# A fitted model's guesses for materials that may not exist

compound, symmetry, case, functional, remark, result
R-3m B6As(10-11) on Pbcn MgTe2O5(110), -, -, ML-r2SCAN+rVV10 with HSE06 band edges, -, VBM of B₆As relative to MgTe₂O₅ -0.20 eV
ScGa₂ contact on AlN (0001), -, -, ML-r2SCAN, -, interface energy E_int 1.63 J/m^2
DyRh₄As₄, P4₂/nmc, "neutral V_{Rh} center, Rh-rich", ML-r2SCAN, -, formation energy 0.90 eV
amorphous SiO₂/HfO₂ gate stack with 75% Lu–25% Rb oxide dipole layer, -, -, ML-r2SCAN, a learned potential made the glass; this method failed a lab check; the HfO2 is largely crystalline, threshold-voltage change (ΔVTH) -0.685 V
LaSc on a-Al₂O₃, -, -, ML-r2SCAN, a learned potential made the glass; this method failed a lab check, effective work function (EWF) 3.41 eV
amorphous Ta49Ti29Hf22 oxide, -, -, ML-r2SCAN with HSE06's shift, a learned potential made the glass; this method failed a lab check, estimated Tauc-plot optical bandgap 4.36 eV
"LuRh₂ (100) [Fd3̄m]/BeO (101̄0) [P6₃mc] interface, lattice match 2", -, -, ML-r2SCAN+rVV10 with HSE06 band edges, this method failed a lab check, ΦBn 4.87 eV
NbOI₂Br(203̄), Cm, -, ML-r2SCAN+rVV10, -, surface energy σ 0.15 J/m^2
BaCa₂Bi₆Pd₆, Pmmm, -, ML-r2SCAN, -, plasma frequency ωp 3.43 eV
La₇Ga(010), Pnma, -, ML-r2SCAN, -, ΔE_H* (r2SCAN) -0.94 eV
InSe monolayer/Rh (100) interface, -, -, ML-r2SCAN+rVV10, -, ideal work of separation (unrelaxed) 1.89 J/m^2
non-crystalline Al₀.₆₉Si₀.₂Zr₀.₁₁O₁.₃₇₄N₀.₁₈₇, -, -, ML-r2SCAN+rVV10, a learned potential made the glass, mass density 3.33 g/cm³